Estimated by a model fitted to DFT

enargite-type Cu$_{3}$PSe$_{4}$(110)/orthorhombic Cu$_{3}$AsS$_{4}$(110) stack; surrogate r2SCAN+rVV10; ideal work of separation (W$_{sep}$): 0.7 J m-2
cubic SrTl(100)/orthorhombic KO(111) stack; surrogate r2SCAN+rVV10 (remark: this method failed a lab check: work of separation); ideal work of separation (W$_{sep}$): 0.5 J m-2
layered LiNbO$_{2}$(0001)/rhombohedral Ba$_{3}$Nb$_{2}$O$_{8}$(0001) stack; surrogate r2SCAN+rVV10; ideal work of separation (W$_{sep}$): 1.5 J m-2
orthorhombic SrZrO$_{3}$(010)/cubic C(100) stack; surrogate r2SCAN+rVV10; ideal work of separation (W$_{sep}$): 2.8 J m-2
Pm-3m ScAl3(111) on P-6m2 TaN(10-10); surrogate r2SCAN+rVV10; ideal work of separation (W$_{sep}$): 2.1 J m-2
Pm-3m LaB6(111) on Fm-3m ThGe(100); surrogate r2SCAN+rVV10; ideal work of separation (W$_{sep}$): 1.6 J m-2
delafossite PtCoO$_{2}$(01$\bar{1}$2)/orthorhombic Ge$_{2}$ON$_{2}$(100) stack; surrogate r2SCAN+rVV10 (remark: this method failed a lab check: work of separation); ideal work of separation (W$_{sep}$): 1.6 J m-2
trigonal Sm$_{2}$O$_{2}$S(0001)/rhombohedral KPrTe$_{2}$(10$\bar{1}$4) stack; surrogate r2SCAN+rVV10; ideal work of separation (W$_{sep}$): 0.6 J m-2
Cmc21 MoP2(010) on Pnma BaH2(001); surrogate r2SCAN+rVV10 (remark: this method failed a lab check: work of separation); ideal work of separation (W$_{sep}$): 0.7 J m-2
tetragonal BiOF(001)/ε-GaSe(0001) stack; surrogate r2SCAN+rVV10; ideal work of separation (W$_{sep}$): 0.2 J m-2
P2/c ZnWO4(110) on I-42d CuInSe2(101); surrogate r2SCAN+rVV10; ideal work of separation (W$_{sep}$): 0.7 J m-2
monoclinic Cu$_{2}$GeS$_{3}$(010)/tetragonal Cu$_{2}$WS$_{4}$(001) stack; surrogate r2SCAN+rVV10; ideal work of separation (W$_{sep}$): 0.2 J m-2
Cu3Au-type VIr$_{3}$(100)/tetragonal NbP(001) stack; surrogate r2SCAN+rVV10; ideal work of separation (W$_{sep}$): 5.3 J m-2
cubic RhSi(100)/W5Si3-type V$_{5}$Si$_{3}$(100) stack; surrogate r2SCAN+rVV10; ideal work of separation (W$_{sep}$): 4.5 J m-2
Na(110) deposited on Bi$_{2}$O$_{3}$($\bar{1}$01); surrogate r2SCAN+rVV10 (remark: this method failed a lab check: a work of adhesion's change between two substrates); separation work: 0.8 J m-2
P4/mmm BaNb7O9(001) on Cmcm FeAl6(100); surrogate r2SCAN+rVV10; ideal work of separation (W$_{sep}$): 1.7 J m-2
cubic Ir(100)/hexagonal CdS(11$\bar{2}$0) stack; surrogate r2SCAN+rVV10 (remark: this method failed a lab check: work of separation); ideal work of separation (W$_{sep}$): 2.1 J m-2
Sn(100) on MoC(10−11) (tungsten carbide structure); surrogate r2SCAN+rVV10 (remark: this method has passed no lab check, and failed one on pairs that react); separation work: 2.5 J m-2
cubic HfRu(100)/orthorhombic GeAsSe(001) stack; surrogate r2SCAN+rVV10 (remark: this method failed a lab check: work of separation); ideal work of separation (W$_{sep}$): 2.7 J m-2
tetragonal TiAl(001)/tetragonal Sr$_{2}$Nb$_{5}$O$_{9}$(001) stack; surrogate r2SCAN+rVV10; ideal work of separation (W$_{sep}$): 2.8 J m-2
t-ZrO$_{2}$(101)/orthorhombic PbBr$_{2}$(100) stack; surrogate r2SCAN+rVV10; ideal work of separation (W$_{sep}$): 0.3 J m-2
rhombohedral RbYS$_{2}$(10$\bar{1}$1)/trigonal MgAl$_{2}$C$_{2}$(10$\bar{1}$1) stack; surrogate r2SCAN+rVV10; ideal work of separation (W$_{sep}$): 0.6 J m-2
Hf(0001) deposited on C54-type TiSi$_{2}$(111); surrogate r2SCAN+rVV10 (remark: this method has passed no lab check, and failed one on pairs that react); separation work: 3.6 J m-2
P63/mmc Lu(0001) on P63/mmc Ti(10-10); surrogate r2SCAN+rVV10; ideal work of separation (W$_{sep}$): 3.4 J m-2